{"compound": "a-In₀.₆₄Ga₀.₁₆Sn₀.₁Hf₀.₁O₁.₆", "method": "ML-r2SCAN with HSE06's shift", "remark": "a learned potential made the glass; this method failed a lab check", "real part of the refractive index at 633 nm": 2.07}
{"compound": "amorphous silicon-boron-hydrogen (77 at.% Si, 16 at.% B and 7 at.% H, density 2.491 g/cm³)", "method": "ML-r2SCAN with HSE06's shift", "remark": "a learned potential made the glass; this method failed a lab check", "real part of the refractive index at 633 nm": 4.0}
{"compound": "amorphous Zr59Mo41 oxynitride with 13% N", "method": "ML-r2SCAN with HSE06's shift", "remark": "a learned potential made the glass; this method failed a lab check", "real part of the refractive index at 633 nm": 2.24}
{"compound": "a-La₀.₄₄Nb₀.₄₁Ti₀.₁₅O₁.₉₈", "method": "ML-r2SCAN with HSE06's shift", "remark": "a learned potential made the glass; this method failed a lab check", "real part of the refractive index at 633 nm": 2.13}